Learned estimates of DFT results for possibly hypothetical materials (not simulated directly)

Formula	Theory	Remark	Work of separation [J m⁻²]
Pm-3m YZn(110) on P-3m1 Cs2PtC2(11-20)	ML-r2SCAN+rVV10	this method failed a lab check	0.9
Pd4S(110) (P-421c) grown on BaS(100) (Fm-3m)	ML-r2SCAN+rVV10	this method failed a lab check	1.5
I41/amd Sn(100) on R-3c InF3(10-11)	ML-r2SCAN+rVV10	this method failed a lab check	0.7
RuAl(100) (Pm-3m) grown on BaO(100) (Fm-3m)	ML-r2SCAN+rVV10	this method failed a lab check	1.7
Nb2GaC(0001) (P63/mmc) grown on VRh3(111) (Pm-3m)	ML-r2SCAN+rVV10	this method failed a lab check	5.6
ZrO2(101) (P42/nmc) grown on Ti5Si3(0001) (P63/mcm)	ML-r2SCAN+rVV10	this method failed a lab check	2.2
Fm-3m CaS(100) on Fm-3m RbH(100)	ML-r2SCAN+rVV10	this method failed a lab check	0.4
V2AlC(0001) (P63/mmc) grown on Ti4O5(100) (I4/m)	ML-r2SCAN+rVV10	this method failed a lab check	3.2
SrMg2N2(0001) (P-3m1) grown on ZnPtF6(12-32) (R-3)	ML-r2SCAN+rVV10	this method failed a lab check	2.1
TiN(100) (Fm-3m) grown on GaN(110) (F-43m), fit 2	ML-r2SCAN+rVV10	this method failed a lab check	1.4
BaTiO3(100) (P4mm) grown on InGaZnO4(11-20) (R3m)	ML-r2SCAN+rVV10	this method failed a lab check	1.7
CuAlSe2(110) (I-42d) grown on CuSe2(010) (Pnnm)	ML-r2SCAN+rVV10	this method failed a lab check	0.5
Dy2O3(110) (Ia-3) grown on YAlO3(100) (Pnma)	ML-r2SCAN+rVV10	this method failed a lab check	1.9
Y2C(0001) (R-3m) grown on Mo2GaC(0001) (P63/mmc), fit 3	ML-r2SCAN+rVV10	this method failed a lab check	3.4
SmRh(110) (Pm-3m) grown on YOF(0001) (R-3m)	ML-r2SCAN+rVV10	this method failed a lab check	0.7
SrF2(111) (Fm-3m) grown on YbPd(111) (Pm-3m)	ML-r2SCAN+rVV10	this method failed a lab check	0.9
Pm-3m CsBr(100) on Pbam Bi2Al4O9(001)	ML-r2SCAN+rVV10	this method failed a lab check	0.3
RbH(100) (Fm-3m) grown on Ti2InN(0001) (P63/mmc)	ML-r2SCAN+rVV10	this method failed a lab check	1.3
TbHg(110) (Pm-3m) grown on HfSiO4(100) (I41/amd)	ML-r2SCAN+rVV10	this method failed a lab check	1.6
Ta2Se(001) (P4/nmm) grown on La2O2Te(102) (I4/mmm)	ML-r2SCAN+rVV10	this method failed a lab check	0.5
Te(10-10) (P3121) grown on CrSb(0001) (P63/mmc), fit 2	ML-r2SCAN+rVV10	this method failed a lab check	2.0
Sr(10-11) (P63/mmc) grown on Cu2CdSiTe4(001) (I-42m)	ML-r2SCAN+rVV10	this method failed a lab check	1.9
V2MoO8(010) (Cmm2) grown on TbVO4(100) (I41/amd)	ML-r2SCAN+rVV10	this method failed a lab check	1.1
Pm-3m ZrRh3(100) on Pca21 ZrO2(100)	ML-r2SCAN+rVV10	this method failed a lab check	2.5